At the ML-HSE06 level, N-site C in Mg₃WN₄ [Pmn2₁] (remark: further charges may be stable) shows a transition level above valence band (+1/0) of 0.81 eV.
At the ML-r²SCAN level, CaYCu₂Si₂ [P3̄m1] shows a plasma frequency of 3.89 eV.
According to ML-r2SCAN+rVV10, monolayer PbI2 on In(001) has a unrelaxed work of separation of 0.24 J/m².
At the ML-r²SCAN level, crystalline Al₃Zr/a-HfSiO₄, with 2 interfacial O atoms per nm² (remark: a learned potential made the glass) shows a unrelaxed work of separation of 1.57 J/m².
At the ML-r2SCAN+rVV10 level, the Cr₃Te₄ bilayer (remark: this method failed a lab check) shows a work of separation of 0.390 J/m².
According to ML-r²SCAN, the SiGe(110)–ErAu interface has an interface energy of 0.28 J/m².
According to ML-GGA-PBEsol, EuZr₁₃ [Fm3̄c] has a phonon-limited resistivity at 300 K of 105 μΩ cm.
According to ML-HSE06, CaVO2N [Pmc21] has an electronic permittivity of 6.34.
At the ML-r²SCAN level, Al₃F₁₁ [I4₁/amd] shows a formation energy of -3.38 eV per atom.
According to ML-r²SCAN, Y4Al3GaSn4W8 [I4mm] has a plasma frequency of 2.49 eV.
At the ML-r2SCAN with HSE06 band edges level, C in an interstitial position in CoP₂ [P2₁/c] (in the growth that favours it most) (remark: further charges may be stable) shows a formation energy with Fermi level in mid gap of 4.09 eV.
According to ML-r²SCAN, the Na₂BeSi₃O₈(310) surface [C2/m] has an ionization energy of 6.07 eV.